{"formula": "CaMo2O5(SeO3)2", "sg": "P-1", "xc": "ML-r2SCAN+rVV10", "K0 [GPa]": 46.8}
{"formula": "orthorhombic Ge3 Nb2 Pt1 Ta2 Ti4", "sg": "No. 69", "xc": "ML-DFT (r2SCAN)", "K0 [GPa]": 179}